Machine-learning estimates, not calculations

formula & symmetry & case & theory & remark & result \\
\hline
wurtzite aluminium nitride & - & nearest-neighbor $\mathrm{Be_{Al}}$–$\mathrm{P_{Al}}$ pair & ML-predicted HSE06 & shallow levels aren't counted & transition level above valence band (-1/-3) 5.39 eV \\
tetragonal strontium titanium trioxide & - & nearest-neighbor $\mathrm{Te_{O}}$–$\mathrm{H_{i}}$ pair & surrogate HSE06 & shallow levels aren't counted & transition level above valence band (+5/+3) 0.96 eV \\
2H-moly disulfide & - & nearest-neighbor $\mathrm{Al_{Mo}}$–$\mathrm{Al_{Mo}}$ pair & ML-predicted HSE06 & shallow levels aren't counted & transition level above valence band (-2/-3) 0.84 eV \\
monoclinic hafnium(IV) oxide & - & nearest-neighbor $\mathrm{Mn_{Hf}}$–$\mathrm{Zr_{Hf}}$ pair & surrogate HSE06 & shallow levels aren't counted & transition level above valence band (-1/-2) 2.81 eV \\
cubic diamond (carbon) & - & nearest-neighbor $\mathrm{Be_{C}}$–$\mathrm{Cr_{i}}$ pair & surrogate HSE06 & shallow levels aren't counted & transition level above valence band (+1/0) 1.75 eV \\
zinc-blende ZnTe & - & nearest-neighbor $\mathrm{Ag_{Zn}}$–$\mathrm{P_{Zn}}$ pair & ML-estimated HSE06 & shallow levels aren't counted & transition level above valence band (0/-2) 1.51 eV \\
m-zirconium(IV) oxide & - & nearest-neighbor $\mathrm{F_{i}}$–$\mathrm{Li_{i}}$ pair & estimated HSE06 & shallow levels aren't counted & transition level above valence band (+1/0) 1.08 eV \\
zinc-blende gallium monoarsenide & F$\bar{4}$3m, No. 216 & nearest-neighbor $\mathrm{K_{Ga}}$–$\mathrm{F_{i}}$ pair & surrogate HSE06 & shallow levels aren't counted & transition level above valence band (+1/-1) 0.19 eV \\
zinc-blende SiGe & F$\bar{4}$3m, No. 216 & nearest-neighbor $\mathrm{Be_{Si}}$–$\mathrm{N_{Si}}$ pair, modeled as an ordered alloy & surrogate HSE06 & shallow levels aren't counted & transition level above valence band (-1/-2) 0.96 eV \\
rutile titanium(IV) oxide & P4$_2$/mnm, No. 136 & nearest-neighbor $\mathrm{Sc_{Ti}}$–$\mathrm{H_{i}}$ pair & ML-HSE06 & shallow levels aren't counted & transition level above valence band (0/-1) 3.16 eV \\
rutile germanium(IV) oxide & - & nearest-neighbor $\mathrm{Ga_{Ge}}$–$\mathrm{Mo_{Ge}}$ pair & ML-predicted HSE06 & shallow levels aren't counted & transition level above valence band (0/-1) 3.45 eV \\
gallium(III) antimonide-I & - & nearest-neighbor $\mathrm{Cl_{Sb}}$–$\mathrm{Te_{Sb}}$ pair & estimated HSE06 & shallow levels aren't counted & transition level above valence band (+3/+1) 0.11 eV \\
α-aluminum(III) oxide & - & nearest-neighbor $\mathrm{Be_{Al}}$–$\mathrm{La_{Al}}$ pair & ML-HSE06 & shallow levels aren't counted & transition level above valence band (0/-1) 1.74 eV \\
alpha-gallium mononitride & - & nearest-neighbor $\mathrm{C_{N}}$–$\mathrm{Zr_{Ga}}$ pair & surrogate HSE06 & shallow levels aren't counted & transition level above valence band (+1/0) 0.34 eV \\
zinc-blende InP & F-43m & P on In's site next to interstitial F & estimated HSE06 & shallow levels aren't counted & transition level above valence band (+1/-1) 1.24 eV \\
bixbyite diindium trioxide & Ia$\bar{3}$, No. 206 & nearest-neighbor $\mathrm{Ga_{In}}$–$\mathrm{Mn_{In}}$ pair & ML-HSE06 & shallow levels aren't counted & transition level above valence band (+2/+1) 0.55 eV \\